| Formula | Functional | Remark | Ideal work of separation [J/m^2] |
|---|---|---|---|
| V3SeI7 in bilayer form | ML-r2SCAN+rVV10 | this method failed a lab check | 0.234 |
| bilayer TaSe2 | ML-r2SCAN+rVV10 | this method failed a lab check | 0.359 |
| bilayer InGeTe3 | ML-r2SCAN+rVV10 | this method failed a lab check | 0.264 |
| bilayer Sr2CuO2Cl2 | ML-r2SCAN+rVV10 | this method failed a lab check | 0.332 |
| ZnAl2O4 in bilayer form | ML-r2SCAN+rVV10 | this method failed a lab check | 0.445 |
| bilayer Zn2LuTe2 | ML-r2SCAN+rVV10 | this method failed a lab check | 0.318 |
| ScOBr in bilayer form | ML-r2SCAN+rVV10 | this method failed a lab check | 0.213 |
| bilayer SnI4O12 | ML-r2SCAN+rVV10 | this method failed a lab check | 0.732 |